These calculated values have been blurred a little, so none is exact

Compound, Symmetry, Case, Functional, Migration barrier for 3D diffusion [eV]
C, #227, "Pd hopping between interstitial positions, diamond-cubic, neutral", approximate HSE06, 3.84